ML-DFT (r2SCAN) gives La2IrPd3B4 [P-4m2] an Im ε_inter at ħω = 2 eV of 14.1.
ML-r2SCAN+rVV10 gives Tl2CrGe2SbS6 [P-1] an estimated volume deformation potential of the minimum direct band gap of 1.53 eV.
ML-r2SCAN+rVV10 with HSE06 band edges predicts that a RuGa2 (010)/ZnTe (110) heterostructure has a barrier height for electrons going from ZnTe to RuGa2 of -0.29 eV.
ML-r2SCAN with HSE06 band edges predicts that CdS (10-10) with a PtGe overlayer (remark: this method failed a lab check) has an EF − Ev at the interface of 1.74 eV.
ML-r2SCAN+rVV10 predicts that KMgF3 (110) on top of Cu2ZnGeTe4 (001) has an interface dipole (ID) of -0.71 eV.
ML-DFT (r2SCAN) gives Ti11MnO4 [P6_3/mmc] a spin-orbit-corrected formation energy per atom of -1.43 eV atom⁻¹.
ML-DFT (r2SCAN) gives Sc4PdZn3 [P4/mmm] an Im ε_inter at ħω = 0.5 eV of 36.8.
ML-DFT (r2SCAN) predicts that VMo3 [Immm] has an E of 294 GPa.